Approximate values from a learned model for real and hypothetical materials:

We ran ML-r2SCAN on AgBaGe$_2$ (R3m, #160) and found that its cohesive energy E$_c$ including the spin-orbit interaction is 3.5 eV atom⁻¹. When Cs$_2$HSbZn (P2$_1$/m, #11) is calculated with ML-r²SCAN+rVV10, the cohesive energy E$_c$ including the spin-orbit interaction is 2.1 eV atom⁻¹. We ran ML-r2SCAN on C$_{16}$O$_{48}$TaTi$_7$ (P-1, #2) and found that its cohesive energy E$_c$ including the spin-orbit interaction is 6.1 eV atom⁻¹. We ran ML-r2SCAN on Ag$_4$AuSr$_2$Zn$_3$ (P-4m2, #115) and found that its cohesive energy E$_c$ including the spin-orbit interaction is 2.6 eV atom⁻¹. We ran ML-r2SCAN on Dy$_3$InSe$_2$ (Immm, #71) and found that its cohesive energy E$_c$ including the spin-orbit interaction is 4.8 eV atom⁻¹. We ran ML-r2SCAN on HfNiZn$_5$ (P4/mmm, #123) and found that its cohesive energy E$_c$ including the spin-orbit interaction is 2.8 eV atom⁻¹. When Mg$_2$Ru$_{25}$Si$_{20}$Zn$_3$ (Fmm2, #42) is calculated with ML-r2SCAN, the cohesive energy E$_c$ including the spin-orbit interaction is 5.6 eV atom⁻¹. We ran ML-r²SCAN+rVV10 on BeMgSc$_2$Te$_5$ (Cmc2$_1$, #36) and found that its cohesive energy E$_c$ including the spin-orbit interaction is 3.9 eV atom⁻¹. When Y4AgS2 (Cmcm) is calculated with ML-r2SCAN, the cohesive energy E$_c$ including the spin-orbit interaction is 5.0 eV atom⁻¹. We ran ML-r2SCAN on LaIr2Zn3 (Cmcm) and found that its cohesive energy E$_c$ including the spin-orbit interaction is 4.0 eV atom⁻¹. We ran ML-r²SCAN+rVV10 on GaLa$_3$P (Pnma, #62) and found that its cohesive energy E$_c$ including the spin-orbit interaction is 4.8 eV atom⁻¹. When Ba$_2$Bi$_3$Y (P-3m1, #164) is calculated with ML-r²SCAN+rVV10, the cohesive energy E$_c$ including the spin-orbit interaction is 3.5 eV atom⁻¹. When Ge$_2$O$_{14}$RhSe$_3$Sn (P-1, #2) is calculated with ML-r²SCAN+rVV10, the cohesive energy E$_c$ including the spin-orbit interaction is 4.2 eV atom⁻¹. When MnO$_{10}$P$_2$Si$_2$ (Fdd2, #43) is calculated with ML-r2SCAN, the cohesive energy E$_c$ including the spin-orbit interaction is 5.8 eV atom⁻¹. When K2OsS2(SH)4 (I4/mmm) is calculated with ML-r2SCAN, the cohesive energy E$_c$ including the spin-orbit interaction is 3.3 eV atom⁻¹. When Ca$_2$Pt$_3$Si$_4$V (P-4m2, #115) is calculated with ML-r2SCAN, the cohesive energy E$_c$ including the spin-orbit interaction is 5.2 eV atom⁻¹.